ML-DFT-r2SCAN predicts that Au3Zn (space group Cmce) has an elastic modulus c12 of 129 GPa.

ML-DFT-r2SCAN gives LiErGe (space group P-62m) an elastic modulus c12 of 28 GPa.

ML-DFT-r2SCAN gives Mg6CuAg (space group I4/mmm) an elastic modulus c12 of 29 GPa.

ML-DFT-r2SCAN predicts that TiNiP (space group P-62m) has an elastic modulus c12 of 135 GPa.